compound & symmetry & system & method & remark & result \\
\hline
Mn$_3$Zn$_4$CdFe$_7$O$_{20}$ & P-1 & - & ML-r2SCAN+U & - & hole effective mass m$_h$* 3.8 m_0 \\
CoGa(110) contact to Sr$_3$GeO(100) & - & - & ML-r2SCAN+rVV10 with HSE06 band edges & this method failed a lab check & n-type barrier height 0.85 eV \\
AlGaPN & R3m & - & ML-r2SCAN+rVV10 & - & bulk modulus K 133 GPa \\
non-crystalline HfSiYO$_x$ (Hf:Si:Y = 54:25:21) & - & - & ML-r2SCAN+rVV10 & a learned potential made the glass & Young's modulus E 118 GPa \\
non-crystalline Ge-La-O-N (cation ratio Ge:La = 69:31, N/(N+O) = 0.2) & - & - & an ML model of a learned potential & - & density (d) 4.80 g/cm3 \\
NiTiSeO6 & P-31c & - & ML-HSE06 hybrid DFT & - & estimated band-gap energy 3.61 eV \\
Cr(110)/1L Sb$_2$Te$_3$ junction & - & - & ML-r2SCAN+rVV10 with HSE06 band edges & this method failed a lab check & n-type barrier height -0.23 eV \\
niobium antimonide Nb$_5$Sb$_4$ & I4/m & (1 1 0) surface plane & ML-RPBE & - & hydrogen adsorption energy calculated with the RPBE functional 0.23 eV \\
Sr$_3$P$_2$O$_8$(0001) grown on SiC$_2$N$_4$(111) & - & - & ML-r2SCAN+rVV10 with HSE06 band edges & - & VBM of the film relative to the substrate -0.70 eV \\
KNa3V4Pt4O16 & P21 & - & ML-r2SCAN+rVV10 & - & estimated band-gap energy 1.38 eV \\
Rb$_{12}$InGe$_4$TaS$_{18}$ & Cm & - & ML-HSE06 hybrid DFT & - & estimated band-gap energy 3.00 eV \\
yttrium scandium antimonide Y$_6$ScSb & P3$_2$12 & (11-21) surface plane & ML-r2SCAN meta-GGA & - & γ$_{surf}$ 1.03 J m-2 \\
CaCuAs & P63/mmc & Se on As's site, in the growth that favours it most & ML-r2SCAN with HSE06 band edges & further charges may be stable & energy of defect formation with the Fermi level at the gap centre 1.96 eV \\
Zn & Fm-3m & dilute Y solute & ML-r2SCAN meta-GGA & - & enthalpy of solution from the pure element -0.67 eV \\
rubidium titanium bromide RbTi$_2$Br$_6$ & C2/m & - & ML-HSE06 hybrid DFT & - & estimated band-gap energy 1.04 eV \\
Fe-Ni-Sn-Ga compound Fe$_4$Ni$_4$Sn$_3$Ga & P-43m & - & ML-DFT (PBEsol) & - & modulus of rigidity (G) 47.3 GPa \\
iron platinum sulfide FePt$_2$S$_4$ & C2/m & - & ML-r2SCAN meta-GGA & - & estimated band-gap energy 0.00 eV \\
yttrium aluminum titanium oxide YAlTiO$_5$ & C2/c & - & ML-DFT (PBEsol) & - & ε$_∞$ 4.80 \\
Pm-3m YB6(110) on F-43m SiGe(110) & - & - & ML-r2SCAN+rVV10 & this method failed a lab check & interface separation energy 2.29 J m-2 \\
non-crystalline Si-La-O-N (cation ratio Si:La = 51:49, N/(N+O) = 0.4) & - & - & ML-r2SCAN meta-GGA & a learned potential made the glass & estimated band gap including tail states 3.06 eV \\
thallium niobium oxide Tl$_2$Nb$_4$O$_{11}$ & C2 & - & ML-HSE06 hybrid DFT & - & estimated band-gap energy 3.05 eV \\
WSe$_2$(0001) covered by YPt$_2$(110) & - & - & ML-r2SCAN+rVV10 & this method failed a lab check & interface separation energy 0.97 J m-2 \\
Ti2P2Se6 & P-42m & (110) surface, from the bulk band edges & ML-r2SCAN meta-GGA & - & ionization potential (IP) 5.29 eV \\
LiPbVO4 & P21/m & - & ML-HSE06 hybrid DFT & - & estimated band-gap energy 4.34 eV \\
Bi(0001) on BeO(11−20) (wurtzite structure) & - & - & ML-r2SCAN+rVV10 with HSE06 band edges & - & n-type barrier height 5.10 eV \\
sodium mercury fluoride Na$_2$HgF$_4$ & Fd-3m & (1 0 0) surface plane, from the bulk band edges & ML-HSE06 hybrid DFT & - & ionization potential (IP) 8.24 eV \\
hafnium chromium oxide HfCr$_2$O$_8$ & C2/c & chromium-on-hafnium antisite & ML-HSE06 hybrid DFT & further charges may be stable & E(+/0) - E$_{VBM}$ 0.88 eV \\
barium tin oxide Ba$_2$SnO$_4$ & P4/mmm & (1 1 3) surface plane & ML-r2SCAN+rVV10 & - & ionization potential (IP) 4.13 eV \\
ScRh on BAs(001) & - & - & ML-r2SCAN with HSE06 band edges & this method failed a lab check & n-type barrier height 1.10 eV \\
InCrO$_4$F & C2/m & - & ML-r2SCAN meta-GGA & - & estimated band-gap energy 2.77 eV \\
Ag$_2$SiTe$_3$ & Cc & (0 2 1) surface plane, from the bulk band edges & ML-r2SCAN meta-GGA & - & ionization potential (IP) 5.09 eV \\
PrScO$_3$(100) covered by tetragonal MoO$_2$(001) & - & - & ML-r2SCAN+rVV10 & this method failed a lab check & interface separation energy 2.01 J m-2 \\